Estimated by a model fitted to DFT

With ML-estimated HSE06, we obtain for I on O's site next to Y on In's site in bixbyite In2O3 (Ia-3) a binding energy (energy released on pairing) for Fermi level at the host's own trapped hole's level of 0.26 eV.

With surrogate HSE06, we obtain for the Sr<sub>In</sub>-Si<sub>In</sub> associate in monoclinic GaInO<sub>4</sub>Zn (P2/m, no. 10) (an ordered alloy) a binding energy (energy released on pairing) for Fermi level in the middle of the gap of 0.66 eV.

With surrogate HSE06, we obtain for Fe on Hf's site next to interstitial Cu in monoclinic HfO2 (P21/c) a binding energy (energy released on pairing) for Fe<sub>Hf</sub><sup>1+</sup> + Cu<sub>i</sub><sup>2+</sup> ⇌ (Fe<sub>Hf</sub>-Cu<sub>i</sub>)<sup>3+</sup> of 0.29 eV.

Calculations on the In<sub>Si</sub>-Be<sub>Si</sub> associate in beta-N<sub>4</sub>Si<sub>3</sub> (P6<sub>3</sub>/m, no. 176) with ML-HSE06 yield a binding energy (energy released on pairing) for Be<sub>Si</sub><sup>0</sup> + In<sub>Si</sub><sup>0</sup> ⇌ (Be<sub>Si</sub>-In<sub>Si</sub>)<sup>0</sup> of 1.01 eV.

Calculations on Se on Si's site next to interstitial Mn in diamond cubic Si (Fd-3m) with ML-HSE06 yield a binding energy (energy released on pairing) for Fermi level in the middle of the gap of 0.81 eV.

Calculations on the N<sub>i</sub>-F<sub>i</sub> associate in 4H-CSi with estimated HSE06 yield a binding energy (energy released on pairing) for neutral defects of 2.77 eV.

Calculations on the Fe<sub>i</sub>-V<sub>As</sub> associate in AsGa with ML-predicted HSE06 yield a binding energy (energy released on pairing) for V<sub>As</sub><sup>1-</sup> + Fe<sub>i</sub><sup>1+</sup> ⇌ (V<sub>As</sub>-Fe<sub>i</sub>)<sup>0</sup> of 1.44 eV.

Calculations on Sb on Ga's site next to interstitial N in zinc-blende GaP (F-43m) with ML-HSE06 yield a binding energy (energy released on pairing) for Sb<sub>Ga</sub><sup>0</sup> + N<sub>i</sub><sup>1-</sup> ⇌ (Sb<sub>Ga</sub>-N<sub>i</sub>)<sup>1-</sup> of 0.38 eV.

Calculations on Si on Ge's site next to Zn on Ge's site in diamond-cubic Ge (Fd-3m) with ML-HSE06 yield a binding energy (energy released on pairing) for Fermi level at the conduction band minimum of -0.05 eV.

With estimated HSE06, we obtain for the H<sub>i</sub>-Mg<sub>Ga</sub> associate in GaN a binding energy (energy released on pairing) for neutral defects of 4.18 eV.

With ML-HSE06, we obtain for the Na<sub>Mo</sub>-In<sub>Mo</sub> associate in 2H-MoS<sub>2</sub> (P6<sub>3</sub>/mmc, no. 194) a binding energy (energy released on pairing) for In<sub>Mo</sub><sup>1-</sup> + Na<sub>Mo</sub><sup>1-</sup> ⇌ (In<sub>Mo</sub>-Na<sub>Mo</sub>)<sup>2-</sup> of 0.34 eV.

Calculations on the Ga<sub>Al</sub>-As<sub>Al</sub> associate in alpha-Al<sub>2</sub>O<sub>3</sub> with ML-HSE06 yield a binding energy (energy released on pairing) for As<sub>Al</sub><sup>1+</sup> + Ga<sub>Al</sub><sup>0</sup> ⇌ (As<sub>Al</sub>-Ga<sub>Al</sub>)<sup>1+</sup> of -0.01 eV.

With ML-predicted HSE06, we obtain for the Sn<sub>Zr</sub>-Re<sub>Zr</sub> associate in baddeleyite (O<sub>2</sub>Zr) a binding energy (energy released on pairing) for Fermi level at the conduction band minimum of -0.52 eV.

Calculations on the F<sub>i</sub>-Br<sub>Si</sub> associate in zinc-blende GeSi (F-43m, no. 216) (an ordered alloy) with ML-HSE06 yield a binding energy (energy released on pairing) for Br<sub>Si</sub><sup>1+</sup> + F<sub>i</sub><sup>1+</sup> ⇌ (Br<sub>Si</sub>-F<sub>i</sub>)<sup>2+</sup> of 1.1 eV.

With ML-estimated HSE06, we obtain for the Si<sub>Al</sub>-In<sub>Al</sub> associate in AlN a binding energy (energy released on pairing) for Fermi level at the conduction band minimum of 0.47 eV.

With estimated HSE06, we obtain for the La<sub>Ge</sub>-Al<sub>Ge</sub> associate in alpha-quartz GeO<sub>2</sub> (P3<sub>1</sub>21, no. 152) a binding energy (energy released on pairing) for Al<sub>Ge</sub><sup>1-</sup> + La<sub>Ge</sub><sup>0</sup> ⇌ (Al<sub>Ge</sub>-La<sub>Ge</sub>)<sup>1-</sup> of 0.74 eV.

Calculations on Li on B's site next to Sc on B's site in h-BN (P63/mmc) with ML-predicted HSE06 yield a binding energy (energy released on pairing) for neutral defects of 1.66 eV.

Calculations on interstitial Li next to interstitial O in 2H-WSe2 (P63/mmc) with estimated HSE06 yield a binding energy (energy released on pairing) for Fermi level at the conduction band minimum of 1.08 eV.

With estimated HSE06, we obtain for Na on La's site next to Sr on La's site in rhombohedral LaAlO3 (R-3c) a binding energy (energy released on pairing) for Na<sub>La</sub><sup>0</sup> + Sr<sub>La</sub><sup>0</sup> ⇌ (Na<sub>La</sub>-Sr<sub>La</sub>)<sup>0</sup> of 0.65 eV.

Calculations on In on Zr's site next to W on Zr's site in HfZrO4 (Pc) (an ordered alloy) with ML-predicted HSE06 yield a binding energy (energy released on pairing) for Fermi level at the host's own trapped hole's level of 0.04 eV.

With surrogate HSE06, we obtain for the Ni<sub>Y</sub>-F<sub>O</sub> associate in cubic O<sub>3</sub>Y<sub>2</sub> a binding energy (energy released on pairing) for F<sub>O</sub><sup>1+</sup> + Ni<sub>Y</sub><sup>1-</sup> ⇌ (F<sub>O</sub>-Ni<sub>Y</sub>)<sup>0</sup> of 0.79 eV.

Calculations on the O<sub>i</sub>-Nb<sub>Si</sub> associate in quartz (O<sub>2</sub>Si) (P3<sub>2</sub>21, no. 154) with ML-HSE06 yield a binding energy (energy released on pairing) for Nb<sub>Si</sub><sup>1-</sup> + O<sub>i</sub><sup>2-</sup> ⇌ (Nb<sub>Si</sub>-O<sub>i</sub>)<sup>3-</sup> of -0.32 eV.

With surrogate HSE06, we obtain for W on Al's site next to Zr on Al's site in zinc-blende AlAs (F-43m) a binding energy (energy released on pairing) for W<sub>Al</sub><sup>1-</sup> + Zr<sub>Al</sub><sup>0</sup> ⇌ (W<sub>Al</sub>-Zr<sub>Al</sub>)<sup>1-</sup> of 0.56 eV.

Calculations on the V<sub>O</sub>-S<sub>O</sub> associate in hafnon (HfO<sub>4</sub>Si) with estimated HSE06 yield a binding energy (energy released on pairing) for Fermi level in the middle of the gap of 0.54 eV.

With surrogate HSE06, we obtain for the C<sub>As</sub>-Al<sub>Ga</sub> associate in CuAu-type As<sub>2</sub>GaIn (an ordered alloy) a binding energy (energy released on pairing) for neutral defects of 0.08 eV.

With ML-predicted HSE06, we obtain for Ba on Ti's site next to interstitial Cu in anatase TiO2 (I41/amd) a binding energy (energy released on pairing) for neutral defects of 3.08 eV.

Calculations on the Mn<sub>i</sub>-Nb<sub>Sn</sub> associate in cassiterite (O<sub>2</sub>Sn) with estimated HSE06 yield a binding energy (energy released on pairing) for neutral defects of 0.25 eV.